Neural-network predictions for known or invented materials

## Mg12Ni2Pd5Ru5 (space group P4mm, tetragonal)
ML-DFT-r2SCAN results
free-carrier plasma frequency: 3.97 eV

## KHgSb (space group P63/mmc), (0001) surface
ML-r²SCAN+rVV10 results
surface formation energy: 0.40 J/m2

## Ge0.28Si0.18Se0.54 glass
ML-r²SCAN+D3 results
remark: a learned potential made the glass
predicted E_gap (excl. tail states): 1.73 eV

## Si-H-N glass (26 at.% H and 17 at.% N, balance Si, mass density 2.310 g cm⁻³)
ML-r²SCAN+rVV10 results
remark: a learned potential made the glass
elastic modulus: 105 GPa

## Bi2Cu3O8 (space group P21/c, monoclinic)
ML-DFT-r2SCAN results
bulk modulus K: 83 GPa

## Fddd RuAl2 (111)/Pnnm tetraindium tritelluride (010) junction
ML-r²SCAN+rVV10 results
remark: this method failed a lab check
work of separation: 1.07 J/m2

## CrTiTaO6 (space group P-31c, trigonal)
ML-DFT-r2SCAN results
effective mass (holes): 5.5 m₀

## Ti3Al3Te6IrPd8 (space group Cm, monoclinic), V_Al^{×}, Al-rich
ML-r²SCAN+rVV10 results
ΔE_f: 2.76 eV

## aluminum phosphide (001) covered by NbIr3
ML-DFT-r2SCAN results
interfacial energy γ: 1.08 J/m2

## Tb4Si4AgPd7 (space group I4mm, tetragonal), (100)-oriented surface
ML-DFT-r2SCAN results
E_vac − E_F: 4.01 eV

## H34C27N3ClO5 (space group P-1, triclinic)
ML-r²SCAN+rVV10 results
formation energy: -0.19 eV/atom

## C14Ba26N2O12Zn (space group P-1, triclinic)
ML-r²SCAN+rVV10 results
effective mass (holes): 2.79 m₀

## monolayer gallium selenide in contact with iridium oxide (110)
ML-r²SCAN+rVV10 with HSE06 band edges results
remark: this method failed a lab check
electron barrier height: 2.25 eV

## PaIBr6 (space group Ama2)
ML-r²SCAN+rVV10 results
effective mass (holes): 2.93 m₀

## C6H12FeN8O8 (space group P-1, triclinic)
ML-DFT-HSE06 results
predicted band-gap energy: 2.03 eV

## CuGaO2 (space group R-3m, rhombohedral), Mn_Cu
ML-DFT-HSE06 results
remark: further charges may be stable
ε(0/-1) − E_v: 2.66 eV

## Nd(ClO4)3 (space group C2/m)
ML-DFT-HSE06 results
remark: 4f levels left out
predicted band-gap energy: 7.28 eV

## Ga2AsP (001) covered by Ti3Ga
ML-DFT-r2SCAN results
interfacial energy γ: -0.01 J/m2

## crystalline Zr3MoC4 gate on a-ZrO2, interfacial oxygen 7 nm⁻²
ML-DFT-r2SCAN results
remark: a learned potential made the glass
work per unit area to separate the interface without relaxation: 3.04 J/m2

## Ga4SeS3 (space group P63/mmc, hexagonal), temperature: 300
ML-r²SCAN+rVV10 results
mean κ_lat at 300 K with no phonon–isotope scattering (r2SCAN phonon BTE): 20.9 W/m-K

## SiGe covered by a-Hf0.7Ga0.3O1.59N0.18
ML-r²SCAN with hybrid band edges results
remark: a learned potential made the glass; this method failed a lab check
electron barrier height: 1.58 eV

## RbCuBr2 (space group Cmcm, orthorhombic), (132)-oriented surface
ML-r²SCAN+rVV10 results
surface formation energy: 0.24 J/m2

## Sn3SC4 (space group P4/mmm, tetragonal), (110)-oriented surface
ML-r²SCAN+rVV10 results
E_vac − E_F: 4.22 eV

## Sc3Rh2Ga4 (space group P-6, hexagonal)
ML-DFT-r2SCAN results
free-carrier plasma frequency: 3.02 eV